Surrogate-model predictions

According to ML-predicted r²SCAN+rVV10, LiCl(100) deposited on CdO(100) has a work of interfacial separation of 0.5 J/m^2.

According to ML-predicted r²SCAN+rVV10, MoC(11$\bar{2}$0) deposited on RbLaSe$_2$(0001) (remark: this method failed a lab check: work of separation) has a work of interfacial separation of 0.3 J/m^2.

At the ML-predicted r²SCAN+rVV10 level, Yb(100) deposited on CaHBr(001) (remark: this method failed a lab check: work of separation) shows a work of interfacial separation of 0.4 J/m^2.

At the ML-predicted r²SCAN+rVV10 level, BaMoO$_3$(100) deposited on TaB(010) shows a work of interfacial separation of 3.6 J/m^2.